Estimated by a model fitted to DFT

According to ML-r2SCAN+rVV10, L12 VIr3 (111) deposited on cubic TaIr3 (111) has an interfacial work of separation of 6.47 J m-2.
According to ML-r2SCAN+rVV10, I4/mmm TiAl3(001) on I4/m Ba2CaWO6(110) (remark: this method failed a lab check: work of separation) has an interfacial work of separation of 1.42 J m-2.